Estimated by a model fitted to DFT

Migration of the Ni_Al–V_Al pair in fcc Al was studied in surrogate r2SCAN, where its migration barrier equals 0.93 eV.

N on P's site next to Sc on Ga's site in zinc-blende GaP in F-43m was studied in estimated HSE06, where its complex binding energy for (N_P-Sc_Ga)× from N_P× + Sc_Ga× (energy cost of separating the pair) equals 0.47 eV.

Within ML-HSE06, O_i migration in β-N4Si3 (charge state +2) is found to have a migration barrier of 1.47 eV.

Within ML-HSE06, the Mg_La-Y_Al associate in rhombohedral AlLaO3 (remark: shallow levels aren't counted) is found to have a (0/1-) acceptor level above the valence band of 0.65 eV.

Within surrogate HSE06, Zn on Ge's site next to a vacancy of Ge in zinc-blende SiGe in F-43m (an ordered alloy) is found to have a complex binding energy for Fermi level at the conduction band minimum (energy cost of separating the pair) of -0.28 eV.

The Y_Ga-Cr_i associate in wurtzite GaN was studied in ML-HSE06 (remark: shallow levels aren't counted), where its (3+/2+) triple donor level above the valence band equals 0.58 eV.

Within surrogate HSE06, the La_Ga-Nb_Ga associate in CuAu-type In0.5Ga0.5As (modeled as an ordered alloy) is found to have a complex binding energy for neutral defects (energy cost of separating the pair) of 0.09 eV.

Within ML-HSE06, Ge on Zn's site next to Zr on Zn's site in InGaZnO4 in P2/m (an ordered alloy) is found to have a complex binding energy for (Ge_Zn-Zr_Zn)•• from Ge_Zn•• + Zr_Zn•• + 2 e⁻ (energy cost of separating the pair) of -0.71 eV.

The Cd_Ca-Te_F associate in CaF2 in No. 225 was studied in estimated HSE06, where its complex binding energy for (Cd_Ca-Te_F)′′′ from Cd_Ca′′ + Te_F′ (energy cost of separating the pair) equals 0.1 eV.

Fe migration by the interstitial mechanism in ZnTe in F-43m (zinc-blende, charge 0) was studied in ML-predicted HSE06, where its migration barrier equals 0.41 eV.

Within surrogate r2SCAN, N_i migration in zircon-type O4SiZr (charge state -1) is found to have a migration barrier of 1.31 eV.

Se on Si's site next to interstitial Cr in diamond cubic Si in Fd-3m was studied in ML-HSE06 (remark: shallow levels aren't counted), where its (2+/1+) double donor level above the valence band equals 0.23 eV.

The C_O-Cd_Ga associate in beta-Ga2O3 was studied in estimated HSE06 (remark: shallow levels aren't counted), where its (5+/3+) transition level above the valence band equals 1.61 eV.

Within estimated HSE06, La_i migration in rhombohedral FOY (charge state +3) is found to have a migration barrier of 2.16 eV.

Within ML-estimated HSE06, the Se_N-Na_i associate in wurtzite AlN (remark: shallow levels aren't counted) is found to have a (1+/0) donor level below the conduction band of 0.94 eV.

Within ML-predicted HSE06, the C_O-K_i associate in α-Al2O3 in No. 167 (remark: shallow levels aren't counted) is found to have a (7+/5+) transition level above the valence band of 0.66 eV.

S migration by the interstitial mechanism in GaAs in F-43m (zinc-blende, charge +1) was studied in ML-HSE06, where its migration barrier equals 1.03 eV.

Within ML-HSE06, the As_Zn-Se_O associate in wurtzite OZn in No. 186 (remark: shallow levels aren't counted) is found to have a (3+/2+) triple donor level above the valence band of 1.12 eV.

The C_O-Co_i associate in monoclinic O2Zr in No. 14 was studied in ML-HSE06, where its complex binding energy for (C_O-Co_i)•••••••• from C_O•••••• + Co_i•• (energy cost of separating the pair) equals -1.79 eV.

The Be_Si-Pt_C associate in 4H-CSi in No. 186 was studied in surrogate HSE06 (remark: shallow levels aren't counted), where its (0/1-) acceptor level above the valence band equals 1.87 eV.

The Cl_S-Na_W associate in tungstenite (S2W) in No. 194 was studied in ML-HSE06, where its complex binding energy for (Cl_S-Na_W)′ from Cl_S• + Na_W′′ (energy cost of separating the pair) equals 1.91 eV.

Within ML-estimated HSE06, the Al_Ge-Sc_Ge associate in tetragonal GeO2 (remark: shallow levels aren't counted) is found to have a (1+/0) donor level above the valence band of 0.12 eV.

Within ML-estimated r2SCAN, Ge_i migration in bixbyite O3Sc2 (charge state +2) is found to have a migration barrier of 1.6 eV.

The P_O-O_i associate in low quartz (O2Si) was studied in estimated HSE06, where its complex binding energy for Fermi level in the middle of the gap (energy cost of separating the pair) equals 4.23 eV.